These calculated values have been blurred a little, so none is exact

When C on O's site next to F on O's site in β-Ga2O3 [C2/m] is calculated with approximate HSE06 hybrid DFT, the association energy (positive means attraction) for (C<sub>O</sub>-F<sub>O</sub>)<sup>•</sup> from C<sub>O</sub><sup>×</sup> + F<sub>O</sub><sup>•</sup> is 0.13 eV. When C on B's site next to interstitial H in BN [F-43m] is calculated with approximate HSE06 hybrid DFT, the double donor level (1+/2+) above E<sub>v</sub> is 1.93 eV. When a Ge–Hf defect pair (Ge<sub>Si</sub>–Hf<sub>Si</sub>) in β-Si<sub>3</sub>N<sub>4</sub> [P6<sub>3</sub>/m, No. 176] is calculated with approximate HSE06 hybrid DFT, the transition level (2-/0) above E<sub>v</sub> is 4.08 eV. We ran approximate HSE06 hybrid DFT on a Mg–Zn defect pair (Mg<sub>Ga</sub>–Zn<sub>Ga</sub>) in GaN and found that its double acceptor level (2-/1-) above E<sub>v</sub> is 0.97 eV. When a B–vacancy defect pair (B<sub>Al</sub>–V<sub>Al</sub>) in AlN is calculated with approximate HSE06 hybrid DFT (remark: B_Al–v_Al can rearrange into a lower defect), the acceptor level (1-/0) above E<sub>v</sub> is 1.55 eV. We ran approximate HSE06 hybrid DFT on F on O's site next to Nb on Zr's site in monoclinic ZrO2 [P21/c] and found that its association energy (positive means attraction) for (F<sub>O</sub>-Nb<sub>Zr</sub>)<sup>×</sup> from F<sub>O</sub><sup>•</sup> + Nb<sub>Zr</sub>′ is 0.1 eV. We ran approximate HSE06 hybrid DFT on a Be–Ge defect pair (Be<sub>C</sub>–Ge<sub>C</sub>) in cubic diamond (C) and found that its association energy (positive means attraction) for neutral pair from neutral constituents is 3.23 eV. When a Sr–Sr defect pair (Sr<sub>Hf</sub>–Sr<sub>Hf</sub>) in ferroelectric orthorhombic HfO<sub>2</sub> is calculated with approximate HSE06 hybrid DFT (remark: the host may rearrange around Sr_Hf–Sr_Hf(+2)), the transition level (0/2+) above E<sub>v</sub> is 0.95 eV. When a Na–Y defect pair (Na<sub>Ca</sub>–Y<sub>Ca</sub>) in alpha-CaF<sub>2</sub> is calculated with approximate HSE06 hybrid DFT, the donor level (0/1+) above E<sub>v</sub> is 0.66 eV. When an As–B defect pair (As<sub>Si</sub>–B<sub>Si</sub>) in Si is calculated with approximate HSE06 hybrid DFT, the association energy (positive means attraction) for (As<sub>Si</sub>-B<sub>Si</sub>)<sup>×</sup> from As<sub>Si</sub><sup>•</sup> + B<sub>Si</sub>′ is 0.7 eV. When a vacancy–H defect pair (V<sub>Si</sub>–H<sub>i</sub>) in sinoite (Si<sub>2</sub>N<sub>2</sub>O) is calculated with approximate HSE06 hybrid DFT (remark: the host may rearrange around v_Si–H_i(+1); v_Si can rearrange into a lower defect), the association energy (positive means attraction) for (V<sub>Si</sub>-H<sub>i</sub>)<sup>•</sup> from V<sub>Si</sub><sup>×</sup> + H<sub>i</sub><sup>•</sup> is 2.46 eV. When F on O's site next to Zn on Sn's site in rutile SnO2 [P42/mnm] is calculated with approximate HSE06 hybrid DFT, the association energy (positive means attraction) for (F<sub>O</sub>-Zn<sub>Sn</sub>)<sup>×</sup> from F<sub>O</sub><sup>•</sup> + Zn<sub>Sn</sub>′ is 1.37 eV. When diffusion of interstitial Sb in CdTe (q = +3) is calculated with approximate r2SCAN meta-GGA, the 3D migration barrier is 0.09 eV. We ran approximate HSE06 hybrid DFT on a Zr–vacancy defect pair (Zr<sub>Y</sub>–V<sub>O</sub>) in cubic Y<sub>2</sub>O<sub>3</sub> and found that its association energy (positive means attraction) for (Zr<sub>Y</sub>-V<sub>O</sub>)<sup>••</sup> from Zr<sub>Y</sub><sup>•</sup> + V<sub>O</sub><sup>•</sup> is -0.17 eV. When an O–vacancy defect pair (O<sub>Se</sub>–V<sub>W</sub>) in 2H-WSe<sub>2</sub> [P6<sub>3</sub>/mmc, No. 194] is calculated with approximate HSE06 hybrid DFT, the acceptor level (1-/0) below E<sub>c</sub> is 0.5 eV. We ran approximate HSE06 hybrid DFT on an Al–Cl defect pair (Al<sub>Si</sub>–Cl<sub>C</sub>) in 4H-SiC and found that its association energy (positive means attraction) for neutral pair from neutral constituents is 3.39 eV. When Al on Hf's site next to N on O's site in HfZrO4 [Pc] (an ordered alloy) is calculated with approximate HSE06 hybrid DFT (remark: Al_Hf–N_O(+4) has rearranged away from the named sites), the transition level (3+/4+) above E<sub>v</sub> is 1.16 eV. When diffusion of interstitial W in rutile TiO<sub>2</sub> (q = +6) is calculated with approximate HSE06 hybrid DFT, the migration barrier in the (0 0 1) plane is 1.56 eV. When diffusion of interstitial Mg in rhombohedral AlLaO<sub>3</sub> (q = +2) is calculated with approximate r2SCAN meta-GGA (remark: 2 of the search's elastic bands or relaxations gave no result, which could hide a lower path), the 3D migration barrier is 0.46 eV. When a N–Li defect pair (N<sub>O</sub>–Li<sub>i</sub>) in low quartz (SiO<sub>2</sub>) is calculated with approximate HSE06 hybrid DFT, the donor level (0/1+) above E<sub>v</sub> is 2.26 eV. We ran approximate r2SCAN meta-GGA on B migration by the vacancy mechanism in NiSi2 [Fm-3m] (fluorite-type, on Si's site, paired with a vacancy of Si) and found that its 3D migration barrier is 2.07 eV. We ran approximate HSE06 hybrid DFT on a Cl–vacancy defect pair (Cl<sub>Se</sub>–V<sub>Se</sub>) in ZnSe (remark: the host may rearrange around Cl_Se–v_Se(-1)) and found that its association energy (positive means attraction) for Fermi energy at the conduction band edge is 1.33 eV. We ran approximate HSE06 hybrid DFT on Hf on La's site next to Si on La's site in hexagonal La2O3 [P-3m1] (remark: the host may rearrange around Hf_La–Si_La(0)) and found that its transition level (0/2+) above E<sub>v</sub> is 4.68 eV. We ran approximate HSE06 hybrid DFT on a Ge–H defect pair (Ge<sub>Al</sub>–H<sub>i</sub>) in corundum (Al<sub>2</sub>O<sub>3</sub>) and found that its association energy (positive means attraction) for neutral pair from neutral constituents is 2.66 eV.